Approximate values from a learned model for real and hypothetical materials

YB$_{2}$(10$\bar{1}$0) on top of ZnPtF$_{6}$(01$\bar{1}$2) was studied in ML-r2SCAN+rVV10 with HSE06 band edges (remark: this method failed a lab check), where its n-type Schottky barrier height equals 1.18 eV.